Machine-learning estimates, not calculations

| crystal | symmetry | system | method | remark | location of ε(0/-2) above the valence band edge [eV] |
|---|---|---|---|---|---|
| θ-Al2O3 | C2/m | nearest-neighbor pair of a Be interstitial and a P_Al substitution | ML-predicted HSE06 | shallow levels aren't counted | 6.05 |